Surrogate-model predictions for real and hypothetical materials (not first-principles results):

When NaNbO3 in No. 33 (T = 300 K) is calculated with ML-DFT-r2SCAN, the phonon thermal conductivity parallel to c is 2.6 W/(m K).
When ZnCoFeO4 in No. 74 (T = 300 K) is calculated with ML-r²SCAN+U, the phonon thermal conductivity parallel to c is 27 W/(m K).
We ran ML-DFT-r2SCAN on LiLuS2 in No. 166 (T = 300 K) and found that its phonon thermal conductivity parallel to c is 1.7 W/(m K).
When GaAsSeS3 in P1 (at 300 K) is calculated with ML-r²SCAN+rVV10, the phonon thermal conductivity parallel to c is 5 W/(m K).
When KRhO2 in R-3m (at 300 K) is calculated with ML-DFT-r2SCAN, the phonon thermal conductivity parallel to c is 11 W/(m K).
We ran ML-r²SCAN+rVV10 on YCrInBi7S15 in No. 2 (T = 300 K) and found that its phonon thermal conductivity parallel to c is 0.8 W/(m K).
We ran ML-r²SCAN+U on AlTiB2O6 in No. 58 (T = 300 K) and found that its phonon thermal conductivity parallel to c is 18 W/(m K).
We ran ML-r²SCAN+U on KScV4GeP3O9 in P1 (at 300 K) and found that its phonon thermal conductivity parallel to c is 1.8 W/(m K).
When Ba2AlInAs2O2 in No. 186 (T = 300 K) is calculated with ML-DFT-r2SCAN, the phonon thermal conductivity parallel to c is 2.7 W/(m K).
We ran ML-DFT-r2SCAN on MgZn4O5 in No. 156 (T = 300 K) and found that its phonon thermal conductivity parallel to c is 20 W/(m K).
When InGaTeS6 in P-31c (at 300 K) is calculated with ML-DFT-r2SCAN, the phonon thermal conductivity parallel to c is 2.0 W/(m K).
We ran ML-r²SCAN+rVV10 on RbMnO4 in No. 62 (T = 300 K) and found that its phonon thermal conductivity parallel to c is 0.5 W/(m K).
When CdGa2GeAs4 in No. 121 (T = 300 K) is calculated with ML-r²SCAN+rVV10, the phonon thermal conductivity parallel to c is 11 W/(m K).
We ran ML-DFT-r2SCAN on H2UTeO7 in No. 40 (T = 300 K) and found that its phonon thermal conductivity parallel to c is 2.9 W/(m K).
When CaAlB3S7 in No. 67 (T = 300 K) is calculated with ML-DFT-r2SCAN, the phonon thermal conductivity parallel to c is 3.0 W/(m K).
We ran ML-DFT-r2SCAN on AgIrNbO6 in No. 164 (T = 300 K) and found that its phonon thermal conductivity parallel to c is 1.0 W/(m K).
We ran ML-r²SCAN+rVV10 on K3Li3BiSbO2 in No. 8 (T = 300 K) and found that its phonon thermal conductivity parallel to c is 0.9 W/(m K).
We ran ML-DFT-r2SCAN on ScP3O9 in No. 9 (T = 300 K) and found that its phonon thermal conductivity parallel to c is 1.5 W/(m K).
We ran ML-r²SCAN+U on Fe3Zr2O8 in No. 14 (T = 300 K) and found that its phonon thermal conductivity parallel to c is 4 W/(m K).
We ran ML-DFT-r2SCAN on YWN3 in No. 161 (T = 300 K) and found that its phonon thermal conductivity parallel to c is 7 W/(m K).
When PdZrF6 in No. 148 (T = 300 K) is calculated with ML-DFT-r2SCAN, the phonon thermal conductivity parallel to c is 4 W/(m K).
When CaSc2Te2WO5 in P-1 (at 300 K) is calculated with ML-DFT-r2SCAN, the phonon thermal conductivity parallel to c is 2.4 W/(m K).
We ran ML-r²SCAN+rVV10 on BaO3 in Pc (at 300 K) and found that its phonon thermal conductivity parallel to c is 1.4 W/(m K).
We ran ML-r²SCAN+U on Cs3MnO3 in P21/c (at 300 K) and found that its phonon thermal conductivity parallel to c is 0.9 W/(m K).
When ErGaFeNi3O9 in No. 2 (T = 300 K) is calculated with ML-r²SCAN+U, the phonon thermal conductivity parallel to c is 6 W/(m K).
When BaSrMn4As2N2 in No. 139 (T = 300 K) is calculated with ML-DFT-r2SCAN, the phonon thermal conductivity parallel to c is 2.5 W/(m K).
When Be2TaVO6 in No. 146 (T = 300 K) is calculated with ML-r²SCAN+U, the phonon thermal conductivity parallel to c is 9 W/(m K).
When BiCd2VO6 in No. 36 (T = 300 K) is calculated with ML-DFT-r2SCAN, the phonon thermal conductivity parallel to c is 1.8 W/(m K).
When Mn7Sn3As2O20 in P3m1 (at 300 K) is calculated with ML-r²SCAN+U, the phonon thermal conductivity parallel to c is 5 W/(m K).
When AgTaTeO6 in No. 163 (T = 300 K) is calculated with ML-DFT-r2SCAN, the phonon thermal conductivity parallel to c is 0.9 W/(m K).
We ran ML-r²SCAN+rVV10 on Ba2Sr3Lu10S20 in No. 82 (T = 300 K) and found that its phonon thermal conductivity parallel to c is 1.6 W/(m K).
When ZrVO4 in C2/m (at 300 K) is calculated with ML-r²SCAN+U, the phonon thermal conductivity parallel to c is 5 W/(m K).